Properties predicted by machine learning for real and hypothetical materials.

ML-r2SCAN+rVV10 with HSE06 band edges run on Si(110)/Tm2O3(110) (remark: 4f levels left out) finished: valence-band edge of the film above that of the substrate = 3.7 eV
ML-r2SCAN+rVV10 with HSE06 band edges run on MoN(10-10)/RuS2(100) interface (remark: this method failed a lab check) finished: electron injection barrier = 0.1 eV
ML-HSE run on Ca4NbVCo2O12 (P21/m) finished: high-frequency dielectric constant = 5.9
ML-r2SCAN+rVV10 with HSE06 band edges run on Ir(100)/SrTiN2(001) interface (remark: this method failed a lab check) finished: electron injection barrier = 0.4 eV